These calculated values have been blurred a little, so none is exact

Calculations on an interstitial H atom adjacent to an O monovacancy in orthorhombic HfO₂ (Pca2₁) with approximate HSE06 (remark: the atom fills the vacancy) yield a charge-state transition level (+1/-1) referenced to the VBM of 5.85 eV.
Calculations on Ga on Al's site next to a vacancy of O in α-Al2O3 (R-3c) with approximate HSE06 yield a charge-state transition level (0/-1) referenced to the VBM of 7.22 eV.
Calculations on an interstitial F atom adjacent to Al replacing Ga in wurtzite GaN (P6₃mc) with approximate HSE06 (remark: Al_Ga–F_i can rearrange into a lower defect; F_i can rearrange into a lower defect) yield an E_bind (> 0 is attractive) for Al_Ga⁰ + Fᵢ⁺¹ ⇌ (Al_Ga-Fᵢ)⁺¹ of 0.49 eV.
With approximate HSE06, we obtain for S replacing C adjacent to Be replacing Si in 4H-SiC (P6₃mc) an E_bind (> 0 is attractive) for Be_Si⁻² + S_C⁺² ⇌ (Be_Si-S_C)⁰ of 3.47 eV.